Estimates, from a fitted model

For each compound: ML-estimated average volume per atom [Å³ per atom]; ML-estimated θ_D [K]; ML-estimated highest phonon frequency ω_max [cm^-1]; ML-estimated heat of formation [eV per atom]
H₇INClO₂: 12.71 232 3374 -0.73
Au₃PdH₅: 10.58 187 1147 0.14
Rh2MnAl: 13.73 363 317 -0.72
FeC₅Al₈H₆: 10.10 686 1528 -0.26
H₂ClO: 12.95 234 3044 -0.70
Ag2H4CuS2O10: 10.83 299 2725 -1.1
CsNiHgC4O4: 19.40 211 2012 -0.80
Pr3PBr3: 30.1 200 264 -1.9
BaBAu: 23.3 206 656 -0.36
C13Cl2F3H6N (P212121): 12.06 225 3364 -0.25
CsV₃Mg₄O₁₂ (I-42d, tetragonal): 13.18 500 936 -2.7
C₁₀H₂N₄O₈Ca₃: 11.85 376 2635 -1.0
EuRu₄Bi₁₂: 26.2 156 190 -0.13
F₄Nb₂O₅Rb₆: 19.78 227 782 -2.7
K₂SnP₂: 30.8 220 357 -0.49
CdH₃C₅I₂Cl₂Nb (C2/c, monoclinic): 19.48 167 2895 -0.25